Rough figures, taken from calculations and perturbed at random.

For a system consisting of C on O's site next to a vacancy of O in HfO2 (Pca21), the approximate HSE06 Eb (positive if bound) for (C_O-V_O) (q = +3) formed from C_O (q = +1) + V_O (q = +2) is about 1.1 eV.
Approximate PBE0 | the sulfur-indium pair (S_O–In_Hf) in monoclinic HfO2 (No. 14) (remark: In_Hf–S_O(+7) may not be converged; the host may rearrange around In_Hf(+1); the host may rearrange around S_O(+6); S_O(+6) may not be converged; a level of In_Hf–S_O may be missing) | Eb (positive if bound) for (In_Hf-S_O) (q = +7) formed from In_Hf (q = +1) + S_O (q = +6) | about 1.72 eV
[approximate HSE06] The Eb (positive if bound) for neutral pair from neutral constituents for the calcium-barium pair (Ca_Hf–Ba_Hf) in baddeleyite-type HfO2 (remark: the host may rearrange around Ba_Hf–Ca_Hf(0); the host may rearrange around Ba_Hf(0); the host may rearrange around Ca_Hf(0)) is about 1.61 eV.
With exchange and correlation described by approximate HSE06, the (+/2+) CTL above the VBM for the antimony-arsenic pair (Sb_Si–As_Si) in Si is about 1.01 eV.
According to approximate r²SCAN, the lowest total energy found for defects 3.74 Å apart minus that of the nearest pair in the -3 charge state for the vacancy-arsenic pair (V_Ga–As_N) in GaN (gallium nitride) (remark: As_N–v_Ga can rearrange into a lower defect) equals 1.84 eV.
Within the approximate HSE06 approximation, the Eb (positive if bound) for (F_i-H_i) (q = +1) formed from F_i (q = 0) + H_i (q = +1) for interstitial F next to interstitial H in CaF2 (Fm-3m) takes the value 0.2 eV.
Applied to Sb2Te3(0001) (R-3m) grown on Ga2O3(0001) (R-3c), approximate r2SCAN+rVV10 with HSE06 band edges gives the band offset CBM(Sb2Te3) − CBM(Ga2O3) as -2.22 eV.
Modelling La on Hf's site next to Si on Hf's site in HfZrO4 (Pc, an ordered alloy) (remark: some electrons of La_Hf–Si_Hf(-3) may be the host's own; some electrons of Si_Hf(-2) may be the host's own) with approximate HSE06, one finds that the Eb (positive if bound) for (La_Hf-Si_Hf) (q = -3) formed from La_Hf (q = -1) + Si_Hf (q = -2) is 0.1 eV.
The approximate PBE0 (3-/2-) CTL above the VBM for the vacancy-fluorine pair (V_O–F_O) in cubic Y2O3 (remark: at or just beyond a band edge in HSE06) is 6.14 eV.
For vacancy-assisted diffusion of substitutional tungsten on zirconium sites in rock-salt ZrN (No. 225) (remark: The lowest form has the vacancy as far from the guest as the definition allows, so they may repel, and be kept together only by the definition), the highest solute-jump saddle-point energy Esp at the approximate r²SCAN level of theory is about 3.1 eV.
The predicted p-type Schottky barrier height for InAlAs2(001) with a Ru overlayer (remark: this method failed a lab check: a barrier's change between two contacts on one III–V crystal; this method failed a lab check: a barrier's change between two nitrides or other such compounds on Si or Ge), using approximate r2SCAN with HSE06 band edges, is about 1.39 eV.
For Pb2ZrTiO6(110) (I4mm) [perovskite (100)]/LiF(100) (Fm-3m), we find the approximate r2SCAN+rVV10 work per unit area to separate the interface into two free surfaces to be 0.93 J/m2.
When the vacancy-nitrogen pair (V_S–N_S) in 2H-MoS2 (No. 194) is treated with approximate HSE06, the (-/0) CTL below the CBM is about 0.70 eV.
When P for Si in plane 3 (site 1, with 4 Si as neighbours) at a contact of amorphous Ti0.33Si0.67 on Si, sample 4 is treated with approximate HSE06+SOC, the segregation energy relative to the bulk is about -1.1 eV.
Q: What is the approximate r2SCAN+rVV10 with HSE06 band edges band offset CBM(Bi2MoO6) − CBM(MgAl2O4) for Bi2MoO6(100) (Pca2_1) grown on MgAl2O4(110) (Fd-3m)? A: -3.57 eV.
Note that the approximate HSE06 energy of segregation from the silicon interior to the interface for F_i at the Si0.75Ge0.25/Si(001) heterointerface (1.69·10¹⁴ at./cm²) (remark: the alloy is an ordered stand-in) is about -0.01 eV.
Checked the approximate HSE06 (0/+) CTL above the VBM for a vacancy of Be next to a vacancy of O in wurtzite BeO (P63mc) and got about 1.28 eV.
We consider P migration by the interstitial mechanism in HfO2 (P21/c, monoclinic, charge -1), for which the approximate HSE06 barrier to migration along the (1 0 0) plane is about 1.8 eV.
